Surrogate-model predictions

With surrogate r2SCAN+rVV10, we obtain for F$\bar{4}$3m YPtSb(100) covered by P6/mmm ScB$_{2}$(10$\bar{1}$1) (remark: this method failed a lab check: work of separation) a work of separation (WoS) of 2.6 J/m^2.
With surrogate r2SCAN+rVV10, we obtain for Fm-3m Au(110) on R-3c IrF3(10-14) (remark: this method failed a lab check: work of separation) a work of separation (WoS) of 2 J/m^2.
With surrogate r2SCAN+rVV10, we obtain for BaTe(100) [Fm-3m] with a BaSnF6(01-12) [R-3] overlayer a work of separation (WoS) of 0.4 J/m^2.
Calculations on I$\bar{4}$ Zr$_{3}$Te(110) covered by P6/mmm HfB$_{2}$(0001) with surrogate r2SCAN+rVV10 yield a work of separation (WoS) of 7.2 J/m^2.
Calculations on P2$_{1}$/c MoO$_{2}$(100) covered by Pm$\bar{3}$m LaSn$_{3}$(111) with surrogate r2SCAN+rVV10 yield a work of separation (WoS) of 1.1 J/m^2.
With surrogate r2SCAN+rVV10, we obtain for P6$_{3}$/mmc SrAgP(10$\bar{1}$0) covered by I4/mmm SrGa$_{4}$(103) (remark: this method failed a lab check: work of separation) a work of separation (WoS) of 1.1 J/m^2.
With surrogate r2SCAN+rVV10, we obtain for Pm-3m TmMg(100) on Pmc21 AlInN2(010) [wurtzite (10-10)] (remark: this method failed a lab check: work of separation) a work of separation (WoS) of 3.2 J/m^2.
Calculations on Ni(001) on WSi-ended W5Si3(110) (W5Si3 structure) with surrogate r2SCAN+rVV10 (remark: this method has passed no lab check, and failed one on pairs that react) yield an interfacial cleavage energy of 5 J/m^2.
Calculations on Fm$\bar{3}$m VN(100) covered by Pm$\bar{3}$n Cr$_{3}$Si(100) with surrogate r2SCAN+rVV10 yield a work of separation (WoS) of 2.9 J/m^2.
Calculations on Pnma Cs$_{2}$S(001) covered by Fm$\bar{3}$m CsH(100) with surrogate r2SCAN+rVV10 yield a work of separation (WoS) of 0.3 J/m^2.
With surrogate r2SCAN+rVV10, we obtain for C2/m Ni3Sn4(100) on Fm-3m Cu(110) a work of separation (WoS) of 2.7 J/m^2.
Calculations on P63/mmc Ti2GaN(0001) on F-43m CdSe(100) with surrogate r2SCAN+rVV10 (remark: this method failed a lab check: work of separation) yield a work of separation (WoS) of 2.7 J/m^2.
Calculations on P$\bar{3}$m1 Ge$_{2}$As$_{2}$Te$_{5}$(0001) covered by I4/mmm MoSi$_{2}$(101) with surrogate r2SCAN+rVV10 (remark: this method failed a lab check: work of separation) yield a work of separation (WoS) of 1.1 J/m^2.
Calculations on I41/amd Mo2N(001) on Fm-3m PbTe(100) with surrogate r2SCAN+rVV10 (remark: this method failed a lab check: work of separation) yield a work of separation (WoS) of 1.3 J/m^2.
With surrogate r2SCAN+rVV10, we obtain for P4$_{2}$/mnm MoO$_{2}$(101) covered by Pm$\bar{3}$m ScAl$_{3}$(111) a work of separation (WoS) of 2.7 J/m^2.
With surrogate r2SCAN+rVV10, we obtain for a film of Zn(0001) on SrF$_{2}$(111) (fluorite type) (remark: this method failed a lab check: a work of adhesion's change between two substrates) an interfacial cleavage energy of 0.3 J/m^2.
With surrogate r2SCAN+rVV10, we obtain for Pnma BeAl$_{2}$O$_{4}$(010) covered by Cmmm Ta$_{5}$B$_{6}$(010) (remark: this method failed a lab check: work of separation) a work of separation (WoS) of 1.5 J/m^2.
Calculations on Fd$\bar{3}$m MgCu$_{2}$(111) covered by Fm$\bar{3}$m Co(110) with surrogate r2SCAN+rVV10 yield a work of separation (WoS) of 3.2 J/m^2.
With surrogate r2SCAN+rVV10, we obtain for Immm Ti$_{3}$B$_{4}$(001) covered by Cmcm TaB(001) a work of separation (WoS) of 4.2 J/m^2.
Calculations on Fd-3m SrPd2(100) on P4/mmm FeNi(100) with surrogate r2SCAN+rVV10 yield a work of separation (WoS) of 2.7 J/m^2.
Calculations on Imma Ca$_{3}$GeO(121) covered by Fm$\bar{3}$m Ir$_{2}$P(110) with surrogate r2SCAN+rVV10 (remark: this method failed a lab check: work of separation) yield a work of separation (WoS) of 2.1 J/m^2.
With surrogate r2SCAN+rVV10, we obtain for BaSnF6(11-20) [R-3] with a Sr4As2O(001) [I4/mmm] overlayer a work of separation (WoS) of 0.5 J/m^2.
Calculations on Pm$\bar{3}$m Cu$_{3}$Au(100) covered by P6$_{3}$/mmc Mg(0001) with surrogate r2SCAN+rVV10 yield a work of separation (WoS) of 2.6 J/m^2.
With surrogate r2SCAN+rVV10, we obtain for Fm$\bar{3}$m LiF(100) covered by P$\bar{6}$m2 WC(10$\bar{1}$0) (remark: this method failed a lab check: work of separation) a work of separation (WoS) of 0.3 J/m^2.
Calculations on Pm-3m YZn(110) on P6/mmm YB2(10-11) with surrogate r2SCAN+rVV10 yield a work of separation (WoS) of 2.2 J/m^2.
With surrogate r2SCAN+rVV10, we obtain for I4/mcm TiSb2(110) on I41/amd HfSiO4(110) (remark: this method failed a lab check: work of separation) a work of separation (WoS) of 1.4 J/m^2.
With surrogate r2SCAN+rVV10, we obtain for P6$_{3}$/mmc MnAs(10$\bar{1}$0) covered by Fm$\bar{3}$m ScSb(100) a work of separation (WoS) of 0.9 J/m^2.
With surrogate r2SCAN+rVV10, we obtain for Fm$\bar{3}$m TbTe(100) covered by I4$_{1}$/amd MoB(001) a work of separation (WoS) of 1.9 J/m^2.
Calculations on R$\bar{3}$ CaSnF$_{6}$(11$\bar{2}$0) covered by P6$_{3}$/mmc LiNbO$_{2}$(0001) with surrogate r2SCAN+rVV10 yield a work of separation (WoS) of 1 J/m^2.
Calculations on I4/mmm HfH$_{2}$(101) covered by P4/mmm NbIr(110) with surrogate r2SCAN+rVV10 yield a work of separation (WoS) of 3.7 J/m^2.
With surrogate r2SCAN+rVV10, we obtain for Fm$\bar{3}$m AgBr(110) covered by Fm$\bar{3}$m Ir(110) (remark: this method failed a lab check: work of separation) a work of separation (WoS) of 1.8 J/m^2.
With surrogate r2SCAN+rVV10, we obtain for Cmcm HfTe$_{5}$(010) covered by R$\bar{3}$m Pt$_{2}$Te$_{3}$(0001) a work of separation (WoS) of 0.3 J/m^2.